FeN₀.₉₉Se₀.₀₁ [P6₃mc]; ML-estimated elastic constant C33; 376 GPa
InP₀.₇₁Sb₀.₂₉; ML-estimated band gap E_g; 0.73 eV
RbGeF5; ML-estimated energy of formation; -2.85 eV/atom
BiGa0.986Cu0.014O3; ML-estimated band gap E_g; 2.9 eV
NaC₆; ML-estimated elastic constant C33; 35.6 GPa
Ba₂HIO₆; ML-estimated highest phonon frequency; 1635 cm⁻¹
RbIO₂H₂; ML-estimated energy of formation; -1.02 eV/atom
CeC₆; ML-estimated Debye temperature θ_D; 514 K
Li₀.₇La₂Si₂Ge₄N₀.₃; ML-estimated linear thermal expansion coefficient; 13.4 10⁻⁶/K
Pb₃Sc; ML-estimated energy of formation; -0.39 eV/atom
BiIn₂P; ML-estimated volume per atom; 30.1 Å³/atom
SnSe0.48S0.52; ML-estimated band gap E_g; 0.74 eV